{"formula": "trigonal BrO4Sb2Y", "sg": "P-3m1, trigonal", "case": "at 300 K", "xc": "ML-r2SCAN meta-GGA", "thermal diffusivity of the lattice [mm²/s]": 2.92}
{"formula": "monoclinic Ru6Si", "sg": "P21/m, monoclinic", "xc": "ML-r2SCAN meta-GGA", "elastic stiffness C44 [GPa]": 160.8}